According to ML-r2SCAN and r2SCAN+rVV10, Sc7Al2CdPBr20 [C2] has an electronic dielectric constant of 4.8.
At the ML-HSE06 + spin-orbit coupling level, the InP–In0.625Al0.375As0.875P0.125 heterointerface on a (001) GaSb substrate (remark: this method failed a lab check) shows a conduction-band offset (In0.625Al0.375As0.875P0.125 minus InP) of 0.1 eV.
According to ML-r2SCAN, a (11-20)-oriented Ca2Co16As9 surface [P-6, hexagonal] has an E_vac − EF of 4.0 eV.
At the ML-r2SCAN level, MgBi2TiO6 [R3, rhombohedral] (remark: without LO-TO splitting) shows a maximum zone-center phonon frequency (no LO-TO splitting) of 704 cm-1.
At the ML-r2SCAN+rVV10 level, Zn2SnO4(010) [Imma] [spinel (110)] on top of Ti(0001) [P63/mmc] (remark: this method failed a lab check) shows a work of interfacial separation of 5.2 J m⁻².
According to ML-r2SCAN+rVV10, a (021)-oriented Y6Te5 surface [C2/m, monoclinic] has a surface energy of 0.8 J m⁻².
At the ML-r2SCAN+rVV10 level, the (0001) surface of In3Se [R-3m] shows an E_vac − EF of 4.0 eV.
According to ML-DD-RSH-CAM, W on Te's site in TeSe2 [R-3m] (remark: further charges may be stable) has an ε(0/1+) − Ev of 0.3 eV.